According to ML-HSE06+SOC, the In0.8125Ga0.1875As0.5625P0.4375–InAlP (In fraction 0.625) heterointerface, pseudomorphic on In0.25Al0.75As(001) (remark: this method failed a lab check) has a conduction band lineup (In0.625Al0.375P measured from In0.8125Ga0.1875As0.5625P0.4375) of 0.7 eV. At the ML-r²SCAN+rVV10 level, α-Al (111) with a hexagonal InN (10-10) overlayer (remark: this method failed a lab check) shows a separation work of 2.3 J/m2. At the ML-r2SCAN level, V3Ir4Ga4 (Immm) shows a bulk modulus K of 205 GPa. According to ML-r²SCAN+rVV10, Si0.64B0.3Ba0.06Ox glass (remark: a learned potential made the glass) has a modulus of elasticity in tension of 47 GPa. At the ML-HSE06+SOC level, the InAlAs (In fraction 0.75)–In0.3125Al0.3125Ga0.375Sb heterointerface, pseudomorphic on GaSb(001) (remark: this method failed a lab check) shows a valence band lineup (In0.75Al0.25As measured from In0.3125Al0.3125Ga0.375Sb) of -0.6 eV. At the ML-r2SCAN level, AgIn5La2 (No. 55) shows an ωp of 4.2 eV. According to ML-HSE06, Ba2Mg2Sb3 (No. 12) has an estimated band gap Eg of 0.7 eV. At the ML-r²SCAN+rVV10 level, La–Ge–Se glass (45 at.% La, 41 at.% Ge and 14 at.% Se) (remark: a learned potential made the glass) shows a formation energy relative to the pure elements of -1.0 eV per atom.